A machine-learned model estimated all of the following values to approximate the stated functional; they are not calculations or measurements. Some random noise has been added.

The pair binding energy (energy of the isolated neutral defects minus that of the neutral pair) obtained with ML-predicted HSE06 for substitutional C on the N site paired with Fe at a site normally held by Al at nearest-neighbour distance in AlN is 2.22 eV.
The neutral-pair binding energy for Pd on the Si sublattice as a nearest neighbour of a single Cl atom replacing Si in Si (Fd-3m), according to ML-predicted HSE06, is 2.1 eV.
ML-predicted HSE06 | Ge (Fd-3m) containing the Mn interstitial attached to the CV cluster | sequential binding energy (energy with which the preformed neutral cluster holds one further neutral interstitial) | 4.43 eV
This section concerns the S_Si substitutional defect sitting between the Ta2AlC film and the Si(111) surface (remark: an idealized interface), whose bulk-to-interface transfer energy (dopant energy at the best interface site minus that in the semiconductor) in ML-predicted r2SCAN is -2.4 eV.
The table lists the ML-predicted r2SCAN relaxed separation work (lower of the values for leaving the impurity on the film or on the substrate) for Nb(110) bonded to ζ-Fe2N-type V2C(111) with 4.5e14 atoms/cm² of C in between (remark: not checked against measurements) as 4.02 J/m2.
The ML-predicted r2SCAN value of the interface segregation energy (referenced to the dopant inside the semiconductor, negative if the best interface site attracts it) for a single Al atom replacing Si at the boundary between Si(110) and a film of NbH2 (remark: an idealized interface) is about -1.2 eV.
This section concerns Ir(111) on rutile-type OsO2(110) with Cl at a coverage of 0.20 ML where the two meet (remark: not checked against measurements), whose relaxed separation work (lower of the values for leaving the impurity on the film or on the substrate) in ML-predicted r2SCAN is 0.2 J/m2.
The short answer is that the ML-predicted r2SCAN relaxed work of separation (impurity left on the energetically preferred surface) for the W(110)/MgO(110) (rock salt structure) boundary decorated with Cl impurities at 6.7e14 cm⁻² (remark: not checked against measurements) is about 0.4 J/m².
The ML-predicted HSE06 prediction for the pairwise binding energy of the nearest-neighbour pair of an interstitial Ta atom and the N interstitial in Ge (remark: all defects neutral) is 2.48 eV.
Applied to the W(110)/S-ended Ti2SC(0001) (211 MAX structure) junction incorporating Mn at an areal density of 10.2 nm^-2 (remark: not checked against measurements), ML-predicted r2SCAN gives the impurity-modified work of separation as 2.74 J/m2.
In ML-predicted r2SCAN, the relaxed adhesion energy (work per area to split the interface, minimized over which surface keeps the impurity) associated with the interface between Co(0001) and Y2O3(110) (bixbyite structure) containing Cl impurities at 1.3e15 cm⁻² (remark: not checked against measurements) is 0.6 J/m2.
For a defect pair in Ga2O3 with the Ti_Ga substitutional defect next to one N atom in an interstitial position (remark: all defects neutral), the pairwise binding energy at the ML-predicted HSE06 level of theory is 2.6 eV.
